{"formula": "crystalline Re on amorphous HfSiO4", "xc": "ML-r2SCAN meta-GGA", "remark": "a learned potential made the glass", "unrelaxed work of adhesion [J/m2]": 1.24}
{"formula": "monolayer GeS on ZrC(100)", "xc": "ML-r2SCAN+rVV10", "rigid work of separation [J/m2]": 1.03}